Estimated by a model fitted to DFT

compound & symmetry & system & functional & complex binding energy for (Na_Hf-Ta_Hf)′′′ from Na_Hf′′′ + Ta_Hf^× (positive means attraction) [eV] \\
\hline
monoclinic HZO & Pc & Ta-Na pair (Ta_Hf–Na_Hf), ordered alloy & ML-estimated DFT-HSE06 & 0.12 \\